Machine-learning estimates, not calculations

bixbyite Y2O3, complex of substitutional Al on the Y sublattice and a Cd_Y substitution; ML-estimated HSE06 (remark: shallow levels aren't counted); thermodynamic +1/0 level above the valence band: 1.12 eV
cubic diamond (C), Cr_i-H_i complex; estimated HSE06 (remark: shallow levels aren't counted); transition level above valence band (+1/0): 3.45 eV
α-Al2O3 [R-3c], complex of an As_O substitution and a Zn atom occupying an Al site; ML-HSE06 (remark: shallow levels aren't counted); +2/+1 ionization level above the VBM: 2.19 eV
monoclinic ZrO2 [P21/c], P_Zr-Se_O complex; estimated HSE06 (remark: shallow levels aren't counted); E(+5/+3) − E_VBM: 0.88 eV